Output of a DFT surrogate for known or invented materials:

Within ML-hybrid DFT (HSE06), a (103)-oriented Na$_{2}$MgGeS$_{4}$ surface (I$\bar{4}$, No. 82) (from the bulk band edges) is found to have an ionization potential (IP) of 6.75 eV. Within ML-r2SCAN with hybrid band edges, amorphous Nb0.7Er0.3O2.2 on SiGe (remark: a learned potential made the glass; this method failed a lab check; 4f levels left out) is found to have a conduction-band offset ΔE$_{c}$ (Nb$_{0.7}$Er$_{0.3}$O$_{2.2}$ relative to SiGe) of 0.74 eV.